Formula & Space group & Case & Functional & Remark & Result \\
\hline
Fm-3m Xe(100) on Pnnm FeSe2(010), fit 2 & - & - & ML-r2SCAN+rVV10 with HSE06 band edges & - & valence-band offset (Xe minus FeSe$_2$) -2.93 eV \\
Zr$_2$Yb$_2$P$_{11}$Se & P6$_3$/mmc & - & ML-r2SCAN & - & predicted band gap E$_g$ 0.00 eV \\
InPO$_4$ & Cmcm & H$_{\mathrm{i}}$ center, in the growth that favours it most & ML-r2SCAN with HSE06 band edges & further charges may be stable & formation energy ΔE$_f$ with the Fermi level at the center of the bandgap 0.20 eV \\
PdCu$_5$Sc$_2$Mg$_2$La$_2$ & P4mm & - & ML-r2SCAN & - & modulus of rigidity (G) 26.2 GPa \\
stack of two CrI$_3$ monolayers & - & - & ML-r2SCAN+rVV10 & this method failed a lab check & work of separation W$_{sep}$ 0.212 J m-2 \\
Sr$_2$SiO$_4$ & P2$_1$/c & - & ML-r2SCAN & - & electronic contribution to the dielectric constant 3.05 \\
melt-quenched amorphous 95P$_2$O$_5$·5La$_2$O$_3$ & - & - & ML-r2SCAN+rVV10 & a learned potential made the glass & elastic modulus (E) 55 GPa \\
(11$\bar{2}$0) ordered Mg$_{0.5}$Zn$_{0.5}$Se surface & P3m1 & from the bulk band edges & ML-r2SCAN+rVV10 & - & ionization energy 6.13 eV \\
Zn & Fm-3m & dilute S solute & ML-r2SCAN & - & enthalpy of dissolution of the solute from its elemental form 0.71 eV \\
ordered Rb$_{0.5}$Li$_{0.5}$Br & Cmcm & - & ML-r2SCAN+rVV10 & - & modulus of rigidity (G) 8.5 GPa \\
C17H15CaNO6 & C2/c & neutral C vacancy, C-rich & ML-r2SCAN+rVV10 & - & E$_f$ 0.42 eV \\
Hf3Os4Ga2 & I4/mmm & - & ML-r2SCAN & - & room-temperature resistivity 16.8 μΩ cm \\